Machine-learning estimates for known or invented materials (not simulated directly)

ML-r2SCAN+rVV10 with HSE06 band edges run on monoclinic ZrSe3(001) on top of cubic Ge(100), lattice match 3 finished: valence offset (film less substrate) = -0.61 eV
ML-r2SCAN+rVV10 with HSE06 band edges run on orthorhombic CaZrO3(001) on top of orthorhombic CaTiO3(001) finished: valence offset (film less substrate) = -0.07 eV
ML-r2SCAN+rVV10 with HSE06 band edges run on Fm-3m CaF2(110) on Fm-3m Mg2Ge(111) finished: valence offset (film less substrate) = -7.12 eV
ML-r2SCAN+rVV10 with HSE06 band edges run on R-3m RbLaO2(0001) on Pa-3 MgSe2(100) finished: valence offset (film less substrate) = 1.38 eV
ML-r2SCAN+rVV10 with HSE06 band edges run on Fm-3m LiH(100) on 4H SiC(11-20) finished: valence offset (film less substrate) = -1.63 eV
ML-r2SCAN+rVV10 with HSE06 band edges run on orthorhombic InGaN2(110) [wurtzite (10-10)] on top of tetragonal NdOCl(001) (remark: 4f levels left out) finished: valence offset (film less substrate) = 2.10 eV
ML-r2SCAN+rVV10 with HSE06 band edges run on trigonal SnS2(0001) on top of tetragonal InGaAs2(112) [zincblende (110)] finished: valence offset (film less substrate) = -2.00 eV
ML-r2SCAN+rVV10 with HSE06 band edges run on Pnnm CaCl2(100) on Fd-3m Ge(110) finished: valence offset (film less substrate) = -4.06 eV
ML-r2SCAN+rVV10 with HSE06 band edges run on trigonal La2O3(0001) on top of tetragonal Ba3In2O6(001), lattice match 2 finished: valence offset (film less substrate) = -0.25 eV
ML-r2SCAN+rVV10 with HSE06 band edges run on monoclinic Cu2GeS3(010) on top of cubic InP(110) finished: valence offset (film less substrate) = 0.43 eV
ML-r2SCAN+rVV10 with HSE06 band edges run on orthorhombic Mg2PN3(100) on top of trigonal BaSb2O6(11-20) finished: valence offset (film less substrate) = 2.74 eV
ML-r2SCAN+rVV10 with HSE06 band edges run on F-43m AlP(100) on Fm-3m NiO(100) finished: valence offset (film less substrate) = 1.22 eV
ML-r2SCAN+rVV10 with HSE06 band edges run on cubic KF(100) on top of tetragonal Cu2ZnGeTe4(001) finished: valence offset (film less substrate) = -4.46 eV
ML-r2SCAN+rVV10 with HSE06 band edges run on hexagonal BeO(10-10) on top of tetragonal AgLaOS(102) finished: valence offset (film less substrate) = -2.82 eV
ML-r2SCAN+rVV10 with HSE06 band edges run on monoclinic Cu2GeS3(010) on top of rhombohedral MgTiO3(0001) finished: valence offset (film less substrate) = 2.51 eV
ML-r2SCAN+rVV10 with HSE06 band edges run on rhombohedral RbLuS2(0001) on top of trigonal ZrSe2(0001) finished: valence offset (film less substrate) = 0.39 eV
ML-r2SCAN+rVV10 with HSE06 band edges run on orthorhombic Sr2Si(100) on top of tetragonal Th2N2Te(103) finished: valence offset (film less substrate) = 1.06 eV
ML-r2SCAN+rVV10 with HSE06 band edges run on orthorhombic ZnGeN2(010) on top of cubic CaF2(110) finished: valence offset (film less substrate) = 3.88 eV
ML-r2SCAN+rVV10 with HSE06 band edges run on cubic PbSe(111) on top of tetragonal Ca4Sb2O(001) finished: valence offset (film less substrate) = -0.16 eV
ML-r2SCAN+rVV10 with HSE06 band edges run on cubic Li3Sb(100) on top of rhombohedral CaCN2(01-12) finished: valence offset (film less substrate) = 3.27 eV
ML-r2SCAN+rVV10 with HSE06 band edges run on cubic Li2S(110) on top of rhombohedral Sb2Te2Se(0001), lattice match 2 finished: valence offset (film less substrate) = -1.21 eV
ML-r2SCAN+rVV10 with HSE06 band edges run on P3121 GeO2(01-11) on P42/mnm TiO2(100) finished: valence offset (film less substrate) = -1.15 eV
ML-r2SCAN+rVV10 with HSE06 band edges run on cubic KF(100) on top of SiO2(001) [P43212] finished: valence offset (film less substrate) = 0.36 eV
ML-r2SCAN+rVV10 with HSE06 band edges run on Pbcn BiVO4(010) on Fm-3m KF(100) finished: valence offset (film less substrate) = 1.29 eV